Machine-learning estimates (not simulated directly):

ML-r2SCAN+U gives SrCaMnTiO6 [#28] an effective mass of electrons of 0.50 m0.
ML-r2SCAN+rVV10 predicts that B2AsP [#160] has an effective mass of electrons of 0.32 m0.
ML-r2SCAN+rVV10 predicts that Rb3PtH5 [P4/mbm] has an effective mass of electrons of 1.01 m0.
ML-r2SCAN+rVV10 predicts that B20H22Cl4Br2N4O2 [#2] has an effective mass of electrons of 6.0 m0.
ML-HSE06+SOC predicts that PdPt2S6 [#8] has an effective mass of electrons of 0.64 m0.
ML-DFT (r2SCAN) predicts that Li6AsS5At [#1] has an effective mass of electrons of 0.61 m0.
ML-DFT (r2SCAN) predicts that Sr2LiAlIn2S7 [#148] has an effective mass of electrons of 0.41 m0.
ML-DFT (r2SCAN) gives NaLa2SbO6 [#148] an effective mass of electrons of 0.96 m0.
ML-DFT (r2SCAN) predicts that Ba2PdIrO6 [#12] has an effective mass of electrons of 9.0 m0.
ML-r2SCAN+rVV10 gives C11H8F3O7Tc [#2] an effective mass of electrons of 13.3 m0.
ML-DFT (r2SCAN) predicts that Ra3As8S17 [#31] has an effective mass of electrons of 1.03 m0.
ML-DFT (r2SCAN) gives Si3Mo4S2O24 [R3] an effective mass of electrons of 13.9 m0.
ML-r2SCAN+rVV10 predicts that Mg23Zn8ReTe32 [P-42m] has an effective mass of electrons of 1.97 m0.
ML-r2SCAN+rVV10 gives Ra4La2ZnP4S16 [#2] an effective mass of electrons of 2.33 m0.
ML-DFT (r2SCAN) gives GaBP2 [#122] an effective mass of electrons of 0.35 m0.
ML-DFT (r2SCAN) predicts that SnTiSiO6 [P-31c] has an effective mass of electrons of 1.23 m0.